Calculated results with some random noise added

{"compound": "anatase TiO2", "system": "Zn interstitial in the +2 charge state", "method": "approximate HSE06", "energy barrier for diffusion (excluding formation) (in all three dimensions) [eV]": 1.02}
{"compound": "rutile GeO2", "system": "+4 state of Zr_i", "method": "approximate r2SCAN", "remark": "In r2SCAN a form with the displaced host atom further from the guest, or the host further rearranged, lies up to 0.6 eV below the lowest compact form", "long-range migration barrier (in all three dimensions) [eV]": 1.94}
{"compound": "Sc2O3", "space_group": "Ia-3", "system": "interstitial phosphorus diffusion, bixbyite, charge -1", "method": "approximate r2SCAN", "diffusion barrier (in all three dimensions) [eV]": 0.87}
{"compound": "zinc-blende ZnTe", "system": "Ge interstitial in charge state +2", "method": "approximate r2SCAN", "migration barrier (in all three dimensions) [eV]": 1.97}
{"compound": "La2O3", "space_group": "P-3m1", "system": "diffusing Au interstitials carrying total charge -1, hexagonal", "method": "approximate HSE06", "remark": "In r2SCAN a form with the displaced host atom further from the guest, or the host further rearranged, lies up to 0.2 eV below the lowest compact form", "rate-limiting migration barrier (within the (0 0 1) plane) [eV]": 0.93}
{"compound": "β-Si3N4", "system": "mobile interstitial Mn in the +2 charge state, unpaired electrons: 5", "method": "approximate HSE06", "migration barrier (along [0 0 1]) [eV]": 0.28}
{"compound": "HfO2", "system": "Mg(Hf) diffusing via V(Hf) in charge state -6, monoclinic", "method": "approximate HSE06", "remark": "The guest and the vacancy have formal charges of one sign, so they may repel, and be kept together only by the definition", "migration barrier (along [0 0 1]) [eV]": 2.02}
{"compound": "SiC", "system": "mobile interstitial P [-1], 4H", "method": "approximate r2SCAN", "migration energy (within the (0 0 1) plane) [eV]": 1.47}
{"compound": "Al2O3", "space_group": "R-3c", "system": "As_int in the -1 charge state, corundum", "method": "approximate HSE06", "diffusion barrier (in all three dimensions) [eV]": 1.04}
{"compound": "ZrSiO4", "system": "Sb in interstitial configuration in charge state -1, zircon-type", "method": "approximate HSE06", "kinetic barrier to long-range diffusion (along [0 0 1]) [eV]": 0.11}
{"compound": "zinc-blende AlAs", "system": "Si interstitial, q = +2", "method": "approximate r2SCAN", "remark": "At the highest saddle the closed shell isn't the lowest electronic state", "diffusion barrier (in all three dimensions) [eV]": 1.61}
{"compound": "Si2N2O", "space_group": "Cmc21", "system": "C migration by the vacancy mechanism, orthorhombic, on N's site, paired with a vacancy of N, charge 0", "method": "approximate r2SCAN", "migration barrier (along [0 0 1]) [eV]": 5.28}
{"compound": "bixbyite In2O3", "system": "interstitial Zr in charge state +4", "method": "approximate r2SCAN", "remark": "In r2SCAN a form with the displaced host atom further from the guest, or the host further rearranged, lies up to 0.8 eV below the lowest compact form; The lowest form's or the saddle's largest moves, in the smaller cell and then in HSE06, add up to over 0.8 Å, so HSE06's value is less sure", "kinetic barrier to long-range diffusion (in all three dimensions) [eV]": 1.68}
{"compound": "Y3Al5O12", "space_group": "Ia-3d", "system": "Sb migration by the interstitial mechanism, garnet, charge +5", "method": "approximate r2SCAN", "remark": "In r2SCAN a form with the displaced host atom further from the guest, or the host further rearranged, lies up to 0.6 eV below the lowest compact form", "migration enthalpy (in all three dimensions) [eV]": 2.43}
{"compound": "YOF", "space_group": "R-3m", "system": "interstitially diffusing Hf carrying total charge +4, rhombohedral", "method": "approximate r2SCAN", "remark": "r2SCAN's barrier changed by +0.34 eV from the smaller supercell to the larger, so it may not be converged in the cell's size; In r2SCAN the search met a form with two or more host atoms on other elements' sites, 3.1 eV under the path's top; The lowest form's or the saddle's largest moves, in the smaller cell and then in HSE06, add up to over 0.8 Å, so HSE06's value is less sure", "migration barrier (within the (0 0 1) plane) [eV]": 3.35}
{"compound": "rhombohedral LaAlO3", "system": "Ca interstitial carrying total charge +2", "method": "approximate r2SCAN", "kinetic barrier to long-range diffusion (along [1 2 -1]) [eV]": 0.81}
{"compound": "GaSb", "space_group": "F-43m", "system": "Be migration by the vacancy mechanism, zinc-blende, on Ga's site, paired with a vacancy of Ga, charge -4", "method": "approximate HSE06", "remark": "The guest and the vacancy have formal charges of one sign, so they may repel, and be kept together only by the definition", "kinetic barrier to long-range diffusion (in all three dimensions) [eV]": 1.65}
{"compound": "wurtzite BeO", "system": "Ag atom at an interstitial site, q = 0, unpaired electrons: 1", "method": "approximate r2SCAN", "migration enthalpy (within the (0 0 1) plane) [eV]": 1.98}
{"compound": "zinc-blende ZnSe", "system": "Cl_i, q = +1", "method": "approximate r2SCAN", "migration barrier (in all three dimensions) [eV]": 0.9}
{"compound": "fluorite CaF2", "system": "diffusing Sn interstitials carrying total charge +2", "method": "approximate r2SCAN", "remark": "r2SCAN's barrier changed by -0.37 eV from the smaller supercell to the larger, so it may not be converged in the cell's size", "migration barrier (in all three dimensions) [eV]": 2.84}
{"compound": "SnO", "system": "F on interstitial sites [-1], tetragonal", "method": "approximate r2SCAN", "long-range migration barrier (within the (0 0 1) plane) [eV]": 0.14}
{"compound": "zinc-blende GaP", "system": "interstitial O [0]", "method": "approximate r2SCAN", "long-range migration barrier (in all three dimensions) [eV]": 2.51}
{"compound": "AlN", "space_group": "P63mc", "system": "migration of interstitial Si, wurtzite, charge +4", "method": "approximate r2SCAN", "remark": "r2SCAN's barrier changed by +0.40 eV from the smaller supercell to the larger, so it may not be converged in the cell's size", "migration enthalpy (within the (0 0 1) plane) [eV]": 2.76}
{"compound": "C", "space_group": "Fd-3m", "system": "mobile interstitial Ni, q = 0, diamond-cubic", "method": "approximate r2SCAN", "kinetic barrier to long-range diffusion (in all three dimensions) [eV]": 0.6}